These calculated values have been blurred a little, so none is exact

bixbyite Y2O3, Si on the Y sublattice as a nearest neighbour of one Hf atom in place of a host Y atom / approximate HSE06 / binding energy, neutral complex from neutral partners 1.42 eV
wurtzite GaN, complex of the C_Ga substitutional defect and Sn at a site normally held by Ga at nearest-neighbour separation / approximate HSE06 / binding energy of the complex formed via C_Ga(+1) + Sn_Ga(+1) + 2 e⁻ → C_Ga–Sn_Ga(0) 1.48 eV
bixbyite Sc2O3, N on O's site next to a vacancy of Sc / approximate HSE06 / binding energy (positive if they attract) (N_O(+1) + v_Sc(0) → N_O–v_Sc(+1)) 5.17 eV
HfZrO4 [Pc], first-neighbour pair formed by a single La atom replacing Zr and substitutional Ta on the Hf site, an ordered alloy / approximate HSE06 (remark: the host may rearrange around La_Zr–Ta_Hf(+2); the host may rearrange around La_Zr(+2)) / complex binding energy with E_F at the host's own trapped hole's level 0.01 eV
silicon, Cu_i defect and a single Sn atom replacing Si side by side / approximate HSE06 / fixed-charge binding energy (q = +1) 0.1 eV
4H-SiC, single O atom replacing C and C on the Si sublattice side by side / approximate HSE06 / Fermi-level-dependent binding energy at the valence band's top 1.52 eV
cuprite Cu2O, complex of substitutional Mg on the Cu sublattice and a N atom occupying an O site / approximate HSE06 (remark: Mg_Cu–N_O(0) has rearranged away from the named sites) / energy gain upon Mg_Cu(+1) + N_O(-1) → Mg_Cu–N_O(0) 0.98 eV
α-quartz SiO2, nearest-neighbor pair of a Li interstitial and a C atom occupying a Si site / approximate HSE06 (remark: C_Si–Li_i can rearrange into a lower defect) / binding energy for E_F pinned at the valence band's top -0.42 eV
bulk 2H-WS2, substitutional oxygen on the sulfur sublattice next to a hydrogen interstitial / approximate HSE06 / binding energy evaluated at the conduction band's bottom 0.28 eV
polar orthorhombic HfO2, substitutional C on the O sublattice paired with Mg replacing a Hf atom / approximate HSE06 (remark: the host may rearrange around Mg_Hf(0)) / neutral-state association energy 5.69 eV
β-Si3N4 [P63/m], nearest-neighbour configuration of one Hf atom in place of a host Si atom and one C atom in place of a host N atom / approximate HSE06 / binding energy of the pair in charge state -1 0.1 eV
C [Fd-3m], nearest-neighbour pair of a single Ge atom replacing C and an extra H atom between lattice sites / approximate HSE06 (remark: Ge_C–H_i(0) is lower with its parts further apart) / charge-neutral pair binding energy -0.36 eV